| Formula | Space group | Theory | Result |
|---|---|---|---|
| PtTe2S4 | Fdd2 | ML-r²SCAN shifted to the HSE06 gap | refractive index at 589 nm (along c) 3.92 |
| CuZn(110) on TiC(001) (rock salt structure) | - | ML-r²SCAN+rVV10 | spacing 2.09 Å |
| Sr2VO2F5 | P-1 | ML-r²SCAN | elastic constant (C11) 91 GPa |
| Co1 Ir2 Pd4 S3 Zr6 | P-6m2, no. 187 | ML-r²SCAN | rms Fermi velocity 2.65 ×10⁵ m/s |